| compound | theory | remark | dielectric constant κ (static) |
|---|---|---|---|
| glassy (HfO2)0.883(Al2O3)0.095(La2O3)0.022 | ML-r2SCAN meta-GGA | a learned potential made the glass | 17.9 |
| glassy (La2O3)0.4(TiO2)0.462(Nb2O5)0.138 | ML-r2SCAN meta-GGA | a learned potential made the glass | 24.1 |
| glassy WO3–In2O3 (90.7 mol% WO3, 9.3 mol% In2O3) | ML-r2SCAN meta-GGA | a learned potential made the glass | 10.7 |
| amorphous Ti54Ni46 oxide | ML-r2SCAN meta-GGA | a learned potential made the glass | 23.3 |
| amorphous P52Hf35Si9Cu4 oxynitride with 20% N | ML-r2SCAN meta-GGA | a learned potential made the glass | 8.8 |
| amorphous Nb58Si42 oxide | ML-r2SCAN meta-GGA | a learned potential made the glass | 11.1 |
| melt-quenched amorphous Si₂₆.₁La₅.₆Y₃.₁O₆₅.₂ | ML-r2SCAN meta-GGA | a learned potential made the glass | 7.6 |
| glassy In37Sc25S38 (at.%) | ML-r2SCAN meta-GGA | a learned potential made the glass | 24.5 |
| amorphous W42Si32Mo26 oxide | ML-r2SCAN meta-GGA | a learned potential made the glass | 8.0 |
| glassy In0.71La0.29O1.072N0.285 | ML-r2SCAN meta-GGA | a learned potential made the glass | 20.4 |
| glassy Mo22Ti15N14H49 (at.%, density 1.943 g/cm³) | ML-r2SCAN meta-GGA | a learned potential made the glass | 14.7 |
| glassy (TiO2)0.802(SiO2)0.156(B2O3)0.042 | ML-r2SCAN meta-GGA | a learned potential made the glass | 20.0 |
| glassy As43Te12Se45 (at.%) | ML-r2SCAN meta-GGA | a learned potential made the glass | 13.8 |
| glassy ZrO2–HfO2–GeO2 (86 mol% ZrO2, 10 mol% HfO2, 4 mol% GeO2) | ML-r2SCAN meta-GGA | a learned potential made the glass | 23.0 |
| glassy (ZrO2)0.876(Al2O3)0.124 | ML-r2SCAN meta-GGA | a learned potential made the glass | 20.8 |
| amorphous Si61Cu39 oxide | ML-r2SCAN meta-GGA | a learned potential made the glass | 5.81 |
| glassy Al0.73Si0.27O1.357N0.185 | ML-r2SCAN meta-GGA | a learned potential made the glass | 7.7 |
| glassy Al0.54Zr0.46O0.847N0.589 | ML-r2SCAN meta-GGA | a learned potential made the glass | 18.0 |
| amorphous Si68Sr32 oxide | ML-r2SCAN meta-GGA | a learned potential made the glass | 7.16 |
| glassy (HfO2)0.561(Al2O3)0.252(Y2O3)0.187 | ML-r2SCAN meta-GGA | a learned potential made the glass | 15.7 |
| glassy (Al2O3)0.69(SiO2)0.23(K2O)0.08 | ML-r2SCAN meta-GGA | a learned potential made the glass | 7.49 |
| glassy (SnO2)0.48(ZnO)0.42(WO3)0.1 | ML-r2SCAN meta-GGA | a learned potential made the glass | 15.0 |
| glassy W16As41Te43 (at.%) | ML-r2SCAN meta-GGA | a learned potential made the glass | 20.6 |
| glassy Hf0.78La0.22O1.066N0.549 | ML-r2SCAN meta-GGA | a learned potential made the glass | 23.7 |
| glassy HfO2–SiO2 (96 mol% HfO2, 4 mol% SiO2) | ML-r2SCAN meta-GGA | a learned potential made the glass | 18.5 |
| glassy Ge37Sb20Se43 (at.%) | ML-r2SCAN meta-GGA | a learned potential made the glass | 23.7 |
| amorphous Si76Sr16B8 oxide | ML-r2SCAN meta-GGA | a learned potential made the glass | 5.44 |
| glassy Sc0.96La0.04O0.719N0.521 | ML-r2SCAN meta-GGA | a learned potential made the glass | 23.9 |
| amorphous Ge17S25Se58 | ML-r2SCAN meta-GGA | a learned potential made the glass | 6.71 |
| glassy Ge4Se96 (at.%) | ML-r2SCAN meta-GGA | a learned potential made the glass | 8.0 |
| amorphous Ta49Ti33Lu18 oxide | ML-r2SCAN meta-GGA | a learned potential made the glass | 20.3 |
| glassy (HfO2)0.851(Lu2O3)0.149 | ML-r2SCAN meta-GGA | a learned potential made the glass | 18.0 |